tetragonal Hg5SSe4 (I-4m2), (S_Hg + Hg_S) defect complex, charge: 0 by ML-DFT (r2SCAN) => formation energy of a close antisite pair 2.50 eV
monoclinic Ba2SiSn2O8 (P2), (Sn_Ba + Ba_Sn) defect complex, charge: 0 by ML-DFT (r2SCAN) => formation energy of a close antisite pair 3.04 eV
triclinic Ta2CuO6 (P-1), (Cu_Ta + Ta_Cu) defect complex, charge: 0 by ML-DFT (r2SCAN) => formation energy of a close antisite pair 2.43 eV
Ba6Al2In (Immm), Al and In on each other's sites, charge: 0 by ML-DFT (r2SCAN) => formation energy of a close antisite pair 0.12 eV